Task: estimate the ML-DFT-HSE06 result for the (100) face of orthorhombic Y₂ZrTiCu₂S₈ (Cmc2₁, No. 36) (from the bulk band edges).
Answer: ionization energy 5.67 eV

Task: estimate the ML-r2SCAN+rVV10 result for the (001) face of triclinic Ra₄P₂S (P1̄, No. 2) (from the bulk band edges).
Answer: ionization energy 2.44 eV

Task: estimate the ML-r2SCAN+rVV10 result for the (331) face of cubic Cu₆GeMoS₈ (F4̄3m, No. 216) (from the bulk band edges).
Answer: ionization energy 5.21 eV

Q: What does ML-r2SCAN+rVV10 give for the (101) face of tetragonal BaHfSeS₂ (P4/mmm, No. 123) (from the bulk band edges)?
A: The ionization energy is 5.49 eV.

Task: estimate the ML-DFT-HSE06 result for the (112̄0) face of rhombohedral BC₂N (R3m, No. 160) (from the bulk band edges).
Answer: ionization energy 6.47 eV

Task: estimate the ML-DFT-HSE06 result for the (100) face of orthorhombic Al₂ZnB₂O₇ (Pbcm, No. 57) (from the bulk band edges).
Answer: ionization energy 8.25 eV

Q: What does ML-DFT-HSE06 give for the (010) face of triclinic CaY₂Si₃O₁₀ (P1̄, No. 2) (from the bulk band edges)?
A: The ionization energy is 7.76 eV.

Task: estimate the ML-r2SCAN+rVV10 result for the (010) face of orthorhombic ZnGa₂SnN₄ (Pmn2₁, No. 31) (from the bulk band edges).
Answer: ionization energy 5.87 eV

Task: estimate the ML-DFT-r2SCAN result for the (113) face of tetragonal Sr₃Sc₂O₅S (P4/mmm, No. 123) (from the bulk band edges).
Answer: ionization energy 3.40 eV

Q: What does ML-r2SCAN+rVV10 give for the (10-11) surface of YAg3PdO4 (R3) (from the bulk band edges)?
A: The ionization energy is 5.08 eV.

Q: What does ML-DFT-r2SCAN give for the (001) face of orthorhombic NaLiS (Pnma, No. 62) (from the bulk band edges)?
A: The ionization energy is 3.86 eV.

Task: estimate the ML-DFT-HSE06 result for the (001) face of monoclinic YP₃N₆ (P2₁/m, No. 11) (from the bulk band edges).
Answer: ionization energy 6.54 eV

Q: What does ML-DFT-r2SCAN give for the (011̄2) face of rhombohedral Ba₃BePd₄F₂₄ (R3̄m, No. 166) (from the bulk band edges)?
A: The ionization energy is 9.05 eV.

Q: What does ML-DFT-HSE06 give for the (110) face of cubic caesium calcium fluoride (Pm3̄m, No. 221) (from the bulk band edges)?
A: The ionization energy is 9.62 eV.

Q: What does ML-DFT-HSE06 give for the (110) face of wurtzstannite copper zinc tin selenide (from the bulk band edges)?
A: The ionization energy is 5.37 eV.

Q: What does ML-DFT-HSE06 give for the (100) face of tetragonal sodium lanthanum double tungstate (I4̄, No. 82) (from the bulk band edges)?
A: The ionization energy is 8.65 eV.